# ML estimates (not calculations)

* LaY2InO [P4/mmm]: ML-r²SCAN C<sub>11</sub> 136 GPa
* HoNiIn [P-62m]: ML-r²SCAN C<sub>11</sub> 133 GPa
* Ta3Hf2Fe [P4/mmm]: ML-r²SCAN C<sub>11</sub> 240 GPa
* Co<sub>6</sub>HfGe<sub>2</sub>B<sub>2</sub> [No. 166]: ML-r²SCAN C<sub>11</sub> 373 GPa
* Zr<sub>2</sub>SiBi [No. 38]: ML-r²SCAN C<sub>11</sub> 173 GPa
* Mo<sub>3</sub>Tc<sub>2</sub>C<sub>3</sub>N<sub>2</sub> [No. 59]: ML-r²SCAN C<sub>11</sub> 630 GPa
* In<sub>3</sub>AsSe<sub>3</sub> [No. 8]: ML-r²SCAN+rVV10 C<sub>11</sub> 68 GPa
* Nb<sub>2</sub>CuXe<sub>5</sub>F<sub>22</sub> [No. 69]: ML-r²SCAN C<sub>11</sub> 33 GPa